Fe14LiSi in P4/mmm, No. 123 by ML-r²SCAN => elastic constant (C33) 207 GPa
ScPd6Ge in P4/mmm, No. 123 by ML-r²SCAN => elastic constant (C12) 140 GPa
Sr2PtAu in Amm2, No. 38 by ML-r²SCAN => elastic constant (C11) 79 GPa
KN3(100) (I4/mcm) on a Ga2O3(0001) (R-3c) substrate by ML-r2SCAN+rVV10 => interface dipole -1.21 eV
In0.375Al0.0625Ga0.5625P/Al0.9375Ga0.0625As heterojunction (substrate: GaAs(110)) by ML-HSE06 + spin-orbit coupling => predicted second layer's gap 1.97 eV
Sr2Pd3NiAl4 in P-4m2, No. 115 by ML-r²SCAN => reflectance (633 nm) 69.7 %
TiTa44B90 in C2/m, No. 12 by ML-r²SCAN => interband ε2 (1.5 eV) 25.3
Cu(001) in contact with Mo-terminated Mo3Si(001) by ML-r2SCAN+rVV10 (remark: this method failed a lab check) => work of adhesion (at most twice the metal's surface energy) 3.52 J/m²